We used a machine-learned model to estimate what the named method would give for every value below; these are not calculations or measurements. Some random noise has been added.

For Ni on the Si sublattice immediately neighbouring the C monovacancy in 3C-SiC, surrogate HSE06 gives the neutral-pair binding energy as 3.9 eV.
In this work, the binding energy (neutral pair relative to its separate neutral parts, positive if bound) for a defect pair in La2O3 (P-3m1) with one F atom in place of a host O atom next to a single Mn interstitial at the surrogate HSE06 level is -0.3 eV.
The surrogate HSE06 value of the defect binding energy (pair and separate parts all uncharged, positive means bound) for the first-neighbour pair formed by a single C interstitial and Mn at an interstitial site in anatase TiO2 is 3.0 eV.
For the defect binding energy (pair and separate parts all uncharged, positive means bound) for a single Au interstitial and a single Mo vacancy in adjacent positions in the bulk 2H-MoS2 lattice, the surrogate HSE06 value is 2.4 eV.
The predicted pair binding energy for an interstitial Li atom as a nearest neighbour of S on the O sublattice in SnO (remark: all defects neutral), using surrogate HSE06, is 0.54 eV.
The entry for the nearest-neighbour configuration of the N-on-O substitution and Sc at an interstitial site in wurtzite BeO records the surrogate HSE06 pair binding strength (energy by which the neutral pair lies below its separate neutral constituents) as about 7.55 eV.
Estimated defect-pair binding energy (all species neutral, positive for attraction) for the nearest-neighbour pair of interstitial Sc and Sb occupying one O site in ZrSiO4 (surrogate HSE06): about 4.0 eV.
For reference, the surrogate HSE06 pair dissociation energy (energy needed to split the neutral pair into isolated neutral defects) for substitutional Te on the O site with interstitial Zn as its nearest neighbour in CeO2 is about -0.3 eV.
We report the surrogate HSE06 pair binding energy for Mn on the Al sublattice paired with the Al vacancy at nearest-neighbour distance in α-Al2O3 (remark: all defects neutral) as about 2.1 eV.
For substitutional Sr on the Al site adjacent to a vacancy left by a missing O atom in θ-Al2O3 (remark: all defects neutral), we find the surrogate HSE06 pair binding energy to be 5.98 eV.
The surrogate HSE06 functional places the binding energy (drop in energy from two distant neutral defects to one neutral pair) for one Cu atom in an interstitial position immediately neighbouring Sb occupying one N site in bulk hexagonal BN at 0.6 eV.
The surrogate HSE06 association energy (energy released on pairing, with all species neutral) for the C_Hf substitutional defect with the Zr interstitial as its nearest neighbour in HfSiO4 (I41/amd) is about 7.06 eV.
The entry for the Zn_i defect and an interstitial Sc atom on neighbouring sites in SrTiO3 (I4/mcm) records the surrogate HSE06 binding energy (cost of moving the two defects far apart, all species neutral) as about 0.01 eV.
For the first-neighbour pair formed by Ta at a site normally held by Cu and Sn on the Cu sublattice in Cu2O (Pn-3m), the surrogate HSE06 neutral-pair binding energy (positive when the pair is more stable than its separate neutral parts) is about 1.4 eV.
In this work, the pairing energy (isolated neutral defects minus neutral pair, positive if bound) for the nearest-neighbour configuration of Sb substituting for Sc and the Ru_i defect in Sc2O3 (Ia-3) at the surrogate HSE06 level is 0.7 eV.
Within the surrogate HSE06 approximation, the defect binding energy (pair and separate parts all uncharged, positive means bound) for one B atom in place of a host Mg atom and the Au_i defect in adjacent positions in the rock-salt MgO lattice takes the value 6.67 eV.
